Mg2Sn2Zn [No. 139] / ML-r2SCAN meta-GGA / unscreened plasma frequency 7.0 eV
ordered Cs2TeSe1.5S0.5 [No. 1], Se vacancy defect, in the growth that favours it most / ML-r²SCAN with HSE06 band edges (remark: further charges may be stable) / defect formation energy at mid-gap 0.5 eV
MgCu6Ge2 [No. 123] / ML-r2SCAN meta-GGA / G 31 GPa
PdPtBi6 [No. 148] / ML-r²SCAN+rVV10 / estimated VBM–CBM gap 0.0 eV